Estimates from a network trained on simulations for real and hypothetical materials (not simulated directly)

Formula & Theory & Remark & Work of separation [J/m²] \\
\hline
P4/mmm BaNb7O9(001) on C2/m Zn2V2O7(021) & ML-r2SCAN+rVV10 & this method failed a lab check & 1.4 \\
film of hexagonal Mg (0001) on tetragonal BaTiO3 (100) & ML-r2SCAN+rVV10 & this method failed a lab check & 1.4 \\
film of cubic ThN (111) on monoclinic Ga2O3 (100) & ML-r2SCAN+rVV10 & this method failed a lab check & 2.4 \\
film of rhombohedral Bi (0001) on tetragonal AlInP2 (001) [zincblende (100)] & ML-r2SCAN+rVV10 & this method failed a lab check & 0.5 \\
film of cubic IrP3 (100) on Co3Se2 (10-11) [R32] & ML-r2SCAN+rVV10 & this method failed a lab check & 1.3 \\
film of trigonal ZrTe2 (0001) on tetragonal ZnF2 (110), lattice match 2 & ML-r2SCAN+rVV10 & this method failed a lab check & 0.2 \\
film of monoclinic MgGeO3 (010) on β-Mg2V2O7 (010) & ML-r2SCAN+rVV10 & this method failed a lab check & 1.1 \\
film of cubic BaO (100) on monoclinic Ir4Si5 (001) & ML-r2SCAN+rVV10 & this method failed a lab check & 2.0 \\
film of hexagonal VB2 (10-11) on α-Al (111) & ML-r2SCAN+rVV10 & this method failed a lab check & 2.6 \\
film of monoclinic PbTi3O7 (001) on rhombohedral RbTmS2 (0001) & ML-r2SCAN+rVV10 & this method failed a lab check & 0.4 \\
film of tetragonal MnGa (001) on trigonal Ho2O2Se (01-11) & ML-r2SCAN+rVV10 & this method failed a lab check & 1.3 \\
film of tetragonal TiGa3 (001) on sulvanite-type Cu3VSe4 (100) & ML-r2SCAN+rVV10 & this method failed a lab check & 1.4 \\
film of monoclinic ZrSe3 (001) on cubic PbSe (110) & ML-r2SCAN+rVV10 & this method failed a lab check & 0.3 \\
film of cubic AgBr (100) on trigonal SiO2 (10-10) & ML-r2SCAN+rVV10 & this method failed a lab check & 1.2 \\
Fm-3m NaCl(100) on Fm-3m Na2Se(111) & ML-r2SCAN+rVV10 & this method failed a lab check & 0.3 \\
film of cubic ZnS (110) on tetragonal InGaP2 (112) [zincblende (110)] & ML-r2SCAN+rVV10 & this method failed a lab check & 1.4 \\